non-crystalline Y<sub>0.76</sub>Ge<sub>0.24</sub>O<sub>1.62</sub> | ML-r2SCAN+rVV10 (remark: a learned potential made the glass) | Young's modulus: 106 GPa